Ag2 Na1 O4 P1 [I-42m] by ML-r2SCAN meta-GGA → electronic dielectric permittivity εel (r2SCAN meta-GGA) 3.44